Machine-learning estimates for known or invented materials (not simulated directly)

Calculations on Y$_{5}$Sc$_{15}$Re$_{4}$Ir$_{4}$Rh$_{12}$ [#160] with ML-DFT (r2SCAN) yield a wavelength of the dip in R(λ) of 437 nm.